Estimates for ideal, clean interfaces

According to ML-r2SCAN+rVV10, a silicon carbide (110) [F-43m]/yttrium orthoaluminate (001) junction has a work of separation of 3.56 J/m².

According to ML-r2SCAN+rVV10, a lanthanum hexaboride (111)/trigonal germanium dioxide (10-10) junction (remark: this method failed a lab check: work of separation) has a work of separation of 2.57 J/m².

According to ML-r2SCAN+rVV10, a niobium monoxide (110)/holmium monotelluride (100) junction has a work of separation of 1.55 J/m².

At the ML-r2SCAN+rVV10 level, a distrontium silicide (010)/CaIn2P2(10-12) junction shows a work of separation of 1.48 J/m².

According to ML-r2SCAN+rVV10, CuPd(110)/vanadium nitride (110) (remark: this method has passed no lab check, and failed one on pairs that react) has a work of separation of 3.13 J/m².

According to ML-r2SCAN+rVV10, a silver bromide (100)/iridium triphosphide (100) junction has a work of separation of 0.78 J/m².

According to ML-r2SCAN+rVV10, a Nb2B3(010)/aluminum phosphide (110) junction (remark: this method failed a lab check: work of separation) has a work of separation of 2.68 J/m².

At the ML-r2SCAN+rVV10 level, Pm-3m YAg(100) on P6/mmm YB2(10-10) shows a work of separation of 4.73 J/m².

According to ML-r2SCAN+rVV10, a LuPd(100)/cobalt disulfide (100) junction has a work of separation of 4.63 J/m².

At the ML-r2SCAN+rVV10 level, zinc(0001)/gallium nitride (11−20) (remark: this method failed its lab check) shows a work of separation of 1.31 J/m².

According to ML-r2SCAN+rVV10, a copper monotelluride (001)/NbGa3(101) junction has a work of separation of 0.89 J/m².

According to ML-r2SCAN+rVV10, Pnma Sb2S3(100) on Cc Ga2Se3(010) has a work of separation of 0.32 J/m².

At the ML-r2SCAN+rVV10 level, a sodium pentasulfide (011)/strontium orthotitanate (001) junction shows a work of separation of 0.38 J/m².

At the ML-r2SCAN+rVV10 level, a Cu3Sn(021)/PaAs2(001) junction shows a work of separation of 1.42 J/m².

According to ML-r2SCAN+rVV10, Cu3Au(111) on Al-ended V2AlC(0001) (211 MAX structure) (remark: this method has passed no lab check, and failed one on pairs that react) has a work of separation of 3.18 J/m².

At the ML-r2SCAN+rVV10 level, an indium arsenide (111)A/lanthanum fluoride selenide (0001) junction shows a work of separation of 0.89 J/m².